# Predictions of a model fitted to DFT for known or invented materials (not simulated directly)

cubic Mg8TeS7 [No. 216], Mg interstitial migration, ion charge: 2, path: the easiest
functional: ML-HSE06 on a learned potential's paths
migration barrier: 1.02 eV

trigonal Ba5Ta4O15 [No. 164], v(O) migration, ion charge: -2, path: the easiest
functional: ML-r2SCAN on a learned potential's paths
migration barrier: 1.29 eV